Estimates from a network trained on simulations for materials that may not exist (not simulated directly)

1. GaSbSiO6 (space group P312), temperature: 300: ML-r²SCAN lattice contribution to the thermal conductivity at room temperature (directional average, single isotope per element, r2SCAN + BTE) 21.9 W/m·K
2. C10H12P2NiO6S2 (space group P-1, triclinic): ML-r2SCAN+rVV10 K0 16.4 GPa
3. PtZn2Rh (space group R3m, rhombohedral): ML-r²SCAN enthalpy of formation -0.48 eV per atom
4. SrSn0.25Ti0.75O3/BiInO3 on K0.5Na0.5Nb0.5Sb0.5O3(001): an ML model of a dielectric-dependent hybrid with spin–orbit coupling (remark: this method failed a lab check) VBM of the first layer relative to the second layer -0.90 eV
5. Zn2Au2Sb (space group P4/mmm, tetragonal): ML-r²SCAN K0 94 GPa
6. Pt3ON(10-11) (space group R3c, rhombohedral): ML-LDA surface energy 1.36 J m⁻²
7. Mn3Ca4O10(001) (space group Cmce, orthorhombic): ML-r²SCAN surface energy 1.24 J m⁻²
8. Li2O2 (space group P-62m), interstitial Cu: ML-r2SCAN with HSE06 band edges (remark: further charges may be stable) E(−/0) - E_VBM 3.48 eV